Values estimated by a neural network for known or invented materials (not first-principles results).

Calculations on Na₂Ta₃S₆ in P6̄2m with ML-r²SCAN yield a K0 of 66 GPa.

With ML-HSE, we obtain for C₁₈H₂₂N₄O₆ in P1̄ an estimated E_gap of 3.60 eV.

With ML-r2SCAN with hybrid band edges, we obtain for the a-Sn₀.₇Si₀.₃O₂/Si heterojunction (remark: a learned potential made the glass; this method failed a lab check) a conduction band offset (insulator minus the semiconductor) of -0.66 eV.

Calculations on a neutral missing oxygen atom in lanthanum manganite in Pnma (O-rich limit) with ML-r²SCAN yield an E_form of 4.41 eV.

Calculations on magnesium substituting for gallium in ordered GaAs₀.₇₅P₀.₂₅ in P4̄3m with ML-r2SCAN with HSE06 band edges (remark: further charges may be stable) yield a (0/−) defect level above the top of the valence band of 0.04 eV.

Calculations on a (110)-oriented surface of La₅BiS₄ in I4/mmm with ML-r²SCAN yield a vacuum work function of 2.37 eV.

Calculations on a (0001)-oriented surface of Hf₅CuGe₃ in P6₃/mcm with ML-r²SCAN yield a surface energy per unit area of 1.88 J m⁻².

Calculations on a-Ga₂O₃-SrO-SiO₂ (molar ratio 51.5:27.3:21.2) with ML-r²SCAN (remark: a learned potential made the glass) yield an estimated E_gap (incl. tail states) of 3.49 eV.